Surrogate-model predictions

According to ML-estimated r²SCAN+rVV10, Al(001) on OsO2(110) (rutile structure) (remark: this method has passed no lab check, and failed one on pairs that react) has a work of separation of 3.09 J/m². At the ML-estimated r²SCAN+rVV10 level, the OsSi(100)/MgTa2O6(100) interface shows a work of separation of 1.51 J/m².